Rough figures, taken from calculations and perturbed at random.

The approximate r2SCAN (VASP, relaxed) prediction for the ΔSBH for electrons of Se at film void site 2 (neighbors Ti ×2, Ge ×4, Si ×2) in a-Ti0.50(Si,Ge)0.50/Si0.5Ge0.5 contact stack sample #21 is about 0.28 eV.
We consider Sb for Ge in plane 4 (site 6, with 2 Ge and 2 Si as neighbours) at a contact of amorphous Ti0.50(Si,Ge)0.50 on Si0.5Ge0.5, wide sample 6, for which the approximate r2SCAN (VASP, relaxed) ΔSBH for electrons is -0.47 eV.
In the case of P in a void on the film side of the a-Ti0.50Si0.50/Si interface (sample 22, site 3, coordinated by 1 Ti and 6 Si), the ΔSBH for electrons from approximate r2SCAN (VASP, relaxed) is -0.24 eV.
Approximate r2SCAN (Ansatz, unrelaxed) | B_Si at the a-Ti0.50Si0.50/Si contact (plane 4, site 4, 4 Si neighbours, sample 1) | ΔSBH for electrons | 0.72 eV
The approximate HSE06+SOC value of the ΔSBH for electrons for Sb_Si at the a-Ti0.50Si0.50/Si contact (plane 2, site 1, 4 Si neighbours, sample 14) is about 0.01 eV.
Within the approximate r2SCAN (VASP, unrelaxed, k points: 8) approximation, the ΔSBH for electrons for Ga for Si in plane 4 (site 1, with 2 Ge and 2 Si as neighbours) at a contact of amorphous Ti0.50(Si,Ge)0.50 on Si0.5Ge0.5, sample 14 takes the value about 0.53 eV.
Our approximate r2SCAN (VASP, relaxed, spin orbit: False) estimate of the ΔSBH for electrons for Sn for Si in plane 2 (site 3, with 2 Zr and 4 Si as neighbours) at a contact of amorphous Zr0.50Si0.50 on Si, sample 2 is -0.15 eV.
Note on S replacing Si in the amorphous layer at the Ti0.50Si0.50/Si interface (site 12, 7-fold Ti coordination, sample 13): ΔSBH for electrons with approximate r2SCAN (VASP, relaxed, k points: 4) is 0.08 eV.
